Predictions of a model fitted to DFT for materials that may not exist

ZrNi2Si2 on ZnO(0001) / ML-r²SCAN with HSE06 band edges (remark: this method failed a lab check) / Schottky barrier Φ_n -0.96 eV
Ti₃GaH₃ [Pm-3n] / ML-DFT-r2SCAN / elastic shear modulus 73 GPa